However they are worded, all statements below give machine-learned estimates of the named method's results, not calculations or measurements. Some random noise has been added.

Turning to the Cu-Nb pair (Cu_Si–Nb_i) in silicon-I, the estimated HSE06 association energy for neutral defects (positive if bound) amounts to about 2.2 eV.
At the estimated r²SCAN+rVV10 level, the work of separation after relaxation for Ni (111) on tetragonal zirconia-structured ZrO2 (001) with Cl at 7.7 atoms per nm² trapped beneath the film (remark: this method failed a lab check: a work of adhesion's change between two substrates) is about 0.54 J/m2.
Within the estimated HSE06 approximation, the E_bind (neutral defects, > 0 is attractive) for a defect pair of a H-for-O substitution and a Hf interstitial in cuprite (cuprous oxide) takes the value 0.5 eV.
We consider the interface between Pb (111) and Hf-terminated HfB2 (0001) containing Cl at a coverage of 1.14 ML (remark: this method has passed no lab check, and failed one on pairs that react), for which the estimated r²SCAN+rVV10 separation energy per unit area (after relaxation, impurity kept on the side that minimizes the energy) is 0.39 J/m2.
The estimated r²SCAN relaxed separation work for the CuAu (101)/NaF (001) boundary decorated with Mg at an areal density of 11.2 nm^-2 (remark: not checked against measurements) is about 0.3 J/m2.
What does estimated HSE06 give for the cluster binding energy (isolated neutral vacancy and dopants minus the neutral cluster) of a vacancy with one As and one P on neighbouring lattice sites in diamond cubic elemental silicon? 3.5 eV.
The entry for vanadium in an interstitial position neighboring substitutional phosphorus in diamond-cubic Ge (Fd-3m, cubic) records the estimated HSE06 binding energy (positive if they attract) (between neutral defects) as 0.62 eV.
Question: For the Ni_Al-Se_O complex in rhombohedral lanthanum aluminum oxide, what is the binding energy of the complex (neutral pair from neutral constituents, positive if bound) in estimated HSE06? Answer: 1.2 eV.
We report the estimated HSE06 binding energy (positive if they attract) (between neutral defects) for a Li_{i}-Ti_{i} pair in GaP as 0.94 eV.
